These calculated values have been blurred a little, so none is exact.

For the energy per unit area to separate the interface into unrelaxed slabs for the Ru(112̄0)/α-In₂Se₃ monolayer (tetrahedral In down) contact (remark: the sheet didn't stay whole), the approximate r2SCAN+rVV10 value is about 4.66 J/m^2.
Using approximate r2SCAN+rVV10, we find that the energy per unit area to separate the interface into unrelaxed slabs for monolayer HfSe2 on Ti(10-10) (remark: the sheet didn't stay whole) is about 2.54 J/m^2.
We report the approximate r2SCAN+rVV10 energy per unit area to separate the interface into unrelaxed slabs for monolayer ZrSe2 on HfN(100) as 1.48 J/m^2.
Going by approximate r2SCAN+rVV10, the energy per unit area to separate the interface into unrelaxed slabs for the As(0001)/TiS₃ monolayer contact should be 0.5 J/m^2.
Approximate r2SCAN+rVV10 energy per unit area to separate the interface into unrelaxed slabs for the In(101)/SnS₂ monolayer contact: 0.5 J/m^2.
What does approximate DFT (r2SCAN) give for the work per unit area to separate the interface without relaxation of largely disordered HfRu on amorphous HfSiO4 with 4.5 O/nm² between them (remark: a learned potential made the glass)? about 2.84 J/m^2.
Applied to a crystalline Nb₃Cr/a-HfO₂ stack (remark: a learned potential made the glass), approximate DFT (r2SCAN) gives the work per unit area to separate the interface without relaxation as about 3.08 J/m^2.
Next is a crystalline MoNb/a-HfO₂ stack, with 2 interfacial O atoms per nm² (remark: a learned potential made the glass), where approximate DFT (r2SCAN) puts the work per unit area to separate the interface without relaxation at about 3.09 J/m^2.
The predicted energy per unit area to separate the interface into unrelaxed slabs for the RhTe₂/WSSe monolayer (Se side down) contact, using approximate r2SCAN+rVV10, is 0.37 J/m^2.
For reference, the approximate r2SCAN+rVV10 energy per unit area to separate the interface into unrelaxed slabs for monolayer SnS2 on graphite is 0.46 J/m^2.
With the approximate r2SCAN+rVV10 functional, the energy per unit area to separate the interface into unrelaxed slabs for monolayer WS2 on TaN(100) works out to about 1.34 J/m^2.
